# Properties predicted by machine learning for materials that may not exist

cubic AuZn(100)/InSe(0001) [P-6m2] Schottky contact by ML-r2SCAN+rVV10 with HSE06 band edges (remark: this method failed a lab check) -> n-type SBH -0.15 eV
bcc Mo(111)/orthorhombic Sb2S3(101) Schottky contact by ML-r2SCAN+rVV10 with HSE06 band edges (remark: this method failed a lab check) -> n-type SBH 0.82 eV
orthorhombic CrB(010)/rhombohedral Ga2O3(0001) Schottky contact by ML-r2SCAN+rVV10 with HSE06 band edges (remark: this method failed a lab check) -> n-type SBH 0.78 eV
orthorhombic FeAl3Si2(001)/cubic Ag3PO4(100) Schottky contact by ML-r2SCAN+rVV10 with HSE06 band edges (remark: this method failed a lab check) -> n-type SBH 0.15 eV
cubic YIr2(100)/tetragonal LaOCl(001) Schottky contact by ML-r2SCAN+rVV10 with HSE06 band edges (remark: this method failed a lab check) -> n-type SBH 1.56 eV
cubic CoAl(100)/tetragonal SrHBr(001) Schottky contact by ML-r2SCAN+rVV10 with HSE06 band edges (remark: this method failed a lab check) -> n-type SBH 1.47 eV
cubic ZrIr3(110)/cubic C(100) Schottky contact by ML-r2SCAN+rVV10 with HSE06 band edges (remark: this method failed a lab check) -> n-type SBH 4.28 eV
hexagonal TiB2(0001)/monoclinic Ta2O5(100) Schottky contact by ML-r2SCAN+rVV10 with HSE06 band edges (remark: this method failed a lab check) -> n-type SBH 0.59 eV
cubic ZrRh3(111)/trigonal Pr2O2Se(0001) Schottky contact by ML-r2SCAN+rVV10 with HSE06 band edges (remark: this method failed a lab check; 4f levels left out) -> n-type SBH 1.29 eV
Fm-3m Al(100) on Fd-3m Lu2Ti2O7(100) by ML-r2SCAN+rVV10 with HSE06 band edges (remark: this method failed a lab check) -> n-type SBH 0.45 eV
body-centered tetragonal In(001)/tetragonal CuGaS2(110) Schottky contact by ML-r2SCAN+rVV10 with HSE06 band edges (remark: this method failed a lab check) -> n-type SBH 1.14 eV
I41/amd MoB(001) on Pnma BaSi2O5(100), fit 2 by ML-r2SCAN+rVV10 with HSE06 band edges (remark: this method failed a lab check) -> n-type SBH 3.62 eV
AuCu3-type TmIn3(110)/trigonal SrZn2As2(0001) Schottky contact by ML-r2SCAN+rVV10 with HSE06 band edges (remark: this method failed a lab check; 4f levels left out) -> n-type SBH 0.55 eV
rhombohedral LaCuO3(01-12)/fluorite ThO2(111) Schottky contact by ML-r2SCAN+rVV10 with HSE06 band edges (remark: this method failed a lab check) -> n-type SBH 4.14 eV
Fm-3m Rh2P(111) on Fm-3m NaBr(100) by ML-r2SCAN+rVV10 with HSE06 band edges (remark: this method failed a lab check) -> n-type SBH 2.07 eV
tetragonal NbP(101)/trigonal CaMg2Bi2(0001) Schottky contact by ML-r2SCAN+rVV10 with HSE06 band edges (remark: this method failed a lab check) -> n-type SBH 0.63 eV